Ga₃InN₄ [P-4m2] | ML-r²SCAN | estimated energy gap 1.2 eV
PtCu₄Au₄ [I4/mmm] | ML-r²SCAN | estimated energy gap 0.0 eV
Cs₂CoGe₂O₆ [Fdd2] | ML-r2SCAN+U | estimated energy gap 3.1 eV
La₅Ti₄In₂Ag₁₀Pd [Pmmn] | ML-r²SCAN | estimated energy gap 0.0 eV